Machine-learning estimates, not calculations

## cubic ScSe (100)/hexagonal NbAu$_{2}$ (11$\bar{2}$0)
surrogate r2SCAN+rVV10 results
work per unit area to separate the interface into two free surfaces: 2.05 J/m^2

## P63mc Ru7B3(10-10) on Fd-3m MgCu2(100)
surrogate r2SCAN+rVV10 results
work per unit area to separate the interface into two free surfaces: 3.74 J/m^2

## Pmmn Cu3Al(001) on P6222 NbGe2(0001)
surrogate r2SCAN+rVV10 results
work per unit area to separate the interface into two free surfaces: 3.23 J/m^2

## Pnma Ca2Si(011) on Fm-3m Cs2ZrCl6(110)
surrogate r2SCAN+rVV10 results
work per unit area to separate the interface into two free surfaces: 0.65 J/m^2

## P6/mmm HfB2(10-11) on Pnma BaCeO3(001)
surrogate r2SCAN+rVV10 results
remark: this method failed a lab check: work of separation
work per unit area to separate the interface into two free surfaces: 2.12 J/m^2

## Sc (0001) bonded to CaZrO$_{3}$ (001) (orthorhombic perovskite structure)
surrogate r2SCAN+rVV10 results
remark: this method failed a lab check: a work of adhesion's change between two substrates
reversible work per unit area to separate the interface into two free surfaces: 2.29 J/m^2

## Im-3m Na(110) on Pa-3 PdAs2(100)
surrogate r2SCAN+rVV10 results
work per unit area to separate the interface into two free surfaces: 1.49 J/m^2

## CrB-type NiB (111)/C15 ScNi$_{2}$ (110)
surrogate r2SCAN+rVV10 results
work per unit area to separate the interface into two free surfaces: 4.28 J/m^2

## Pnma Ru2Si(001) on Pmn21 Cu2HgSiSe4(010)
surrogate r2SCAN+rVV10 results
remark: this method failed a lab check: work of separation
work per unit area to separate the interface into two free surfaces: 1.54 J/m^2

## cubic CdTe (110)/cubic ZnS (110)
surrogate r2SCAN+rVV10 results
work per unit area to separate the interface into two free surfaces: 0.26 J/m^2

## hexagonal C (0001)/monoclinic BiVO$_{4}$ (11$\bar{1}$)
surrogate r2SCAN+rVV10 results
remark: this method failed a lab check: work of separation
work per unit area to separate the interface into two free surfaces: 0.34 J/m^2

## FeB-type ZrGe (110)/α-Pt$_{2}$Si (112)
surrogate r2SCAN+rVV10 results
work per unit area to separate the interface into two free surfaces: 3.05 J/m^2

## Re (0001) bonded to Sc-terminated ScB$_{2}$ (11$\bar{2}$1) (aluminium diboride structure)
surrogate r2SCAN+rVV10 results
remark: this method has passed no lab check, and failed one on pairs that react
reversible work per unit area to separate the interface into two free surfaces: 2.97 J/m^2

## orthorhombic Sr$_{2}$SnS$_{4}$ (010)/rhombohedral ScBO$_{3}$ (10$\bar{1}$4)
surrogate r2SCAN+rVV10 results
work per unit area to separate the interface into two free surfaces: 0.54 J/m^2

## bcc Mo (110)/cubic BaS (100)
surrogate r2SCAN+rVV10 results
remark: this method failed a lab check: work of separation
work per unit area to separate the interface into two free surfaces: 1.2 J/m^2

## wurtzite CuI (10$\bar{1}$0)/tetragonal BaS$_{3}$ (001)
surrogate r2SCAN+rVV10 results
work per unit area to separate the interface into two free surfaces: 0.31 J/m^2

## Fd-3m CoAl2O4(100) on I4mm BaSrTi2O6(110) [perovskite (100)]
surrogate r2SCAN+rVV10 results
work per unit area to separate the interface into two free surfaces: 2.22 J/m^2

## tetragonal W$_{5}$Si$_{3}$ (110)/tetragonal TiAl$_{3}$ (101)
surrogate r2SCAN+rVV10 results
work per unit area to separate the interface into two free surfaces: 3.69 J/m^2

## orthorhombic Ti$_{6}$Ge$_{5}$ (110)/tetragonal CuGaS$_{2}$ (103)
surrogate r2SCAN+rVV10 results
remark: this method failed a lab check: work of separation
work per unit area to separate the interface into two free surfaces: 2.44 J/m^2

## monoclinic TiO (20$\bar{1}$)/bcc Li (110)
surrogate r2SCAN+rVV10 results
work per unit area to separate the interface into two free surfaces: 1.38 J/m^2

## SiC (100) [F$\bar{4}$3m]/cubic CsF (100)
surrogate r2SCAN+rVV10 results
work per unit area to separate the interface into two free surfaces: 0.53 J/m^2

## Ca(001) on Mo-ended Mo2B(001) (CuAl2 structure)
surrogate r2SCAN+rVV10 results
remark: this method has passed no lab check, and failed one on pairs that react
reversible work per unit area to separate the interface into two free surfaces: 2.29 J/m^2

## rutile RuO$_{2}$ (101)/tetragonal PdHg (110)
surrogate r2SCAN+rVV10 results
work per unit area to separate the interface into two free surfaces: 1.21 J/m^2

## cubic BaMoO$_{3}$ (100)/cubic FeSi (100)
surrogate r2SCAN+rVV10 results
remark: this method failed a lab check: work of separation
work per unit area to separate the interface into two free surfaces: 2.44 J/m^2